Predictions of a model fitted to DFT for known or invented materials.

InLuOSe2 (Aem2, #39) by ML-r2SCAN meta-GGA => volume per atom 22 Å³ per atom
Rb2Se4SnU (P2/m, #10) by ML-r²SCAN+rVV10 => hole DOS mass mdh 2.0 m0